Surrogate-model predictions for possibly hypothetical materials (not first-principles results):

We ran ML-r²SCAN+rVV10 on Sn2SeI2 (space group P-1) and found that its average electron effective mass is 0.36 m0. We ran ML-r²SCAN+U on NiAlF5 (space group P-421m) and found that its average electron effective mass is 22.7 m0. We ran ML-r²SCAN+rVV10 on K2PtO2 (space group I4/mmm) and found that its average electron effective mass is 16.8 m0. When ThPo3Se4O4 (space group P2/m) is calculated with ML-r2SCAN, the average electron effective mass is 0.246 m0. When Na3MnF7 (space group Cm) is calculated with ML-r²SCAN+U, the average electron effective mass is 9.7 m0. When NaOsAlO4 (space group Imma) is calculated with ML-r2SCAN, the average electron effective mass is 4.1 m0. When AsGeTe3 (space group C2/m) is calculated with ML-r²SCAN+rVV10, the average electron effective mass is 0.187 m0. When C9H7NO4Cd (space group C2/c) is calculated with ML-r²SCAN+rVV10, the average electron effective mass is 5.9 m0. When Rb2NaMg3H9 (space group R-3m) is calculated with ML-r2SCAN, the average electron effective mass is 0.44 m0. When CuIn31O32 (space group I4mm) is calculated with ML-r2SCAN, the average electron effective mass is 0.32 m0. We ran ML-r²SCAN+rVV10 on cesium hexabromoselenate (space group Fm-3m) and found that its average electron effective mass is 0.42 m0. We ran ML-r2SCAN on Rb2AlHF4 (space group I-4) and found that its average electron effective mass is 0.70 m0.